Machine-learning estimates, not calculations

According to surrogate DFT-HSE06, a vacant Hf site complexed with a vacant Hf site in monoclinic hafnium(IV) oxide has a binding energy (positive if they attract) (between neutral defects) of 1.13 eV.

At the estimated DFT-HSE06 level, interstitial Cr complexed with interstitial F in theta-aluminum(III) oxide shows a binding energy (positive if they attract) (Cr_i(0) + F_i(-1) → Cr_i–F_i(-1)) of 0.45 eV.

At the ML-predicted DFT-HSE06 level, a S-for-C substitution complexed with interstitial H in 3C-carborundum (#216) shows a binding energy (positive if they attract) (S_C(+2) + H_i(-1) → S_C–H_i(+1)) of 1.44 eV.

At the estimated DFT-HSE06 level, substitutional C complexed with interstitial Fe in germanium shows a binding energy (positive if they attract) (C_Ge(0) + Fe_i(0) → C_Ge–Fe_i(0)) of 0.11 eV.

According to ML-DFT-HSE06, a Li-for-Ga substitution complexed with interstitial C in monoclinic gallium sesquioxide has a binding energy (positive if they attract) (between neutral defects) of 5.69 eV.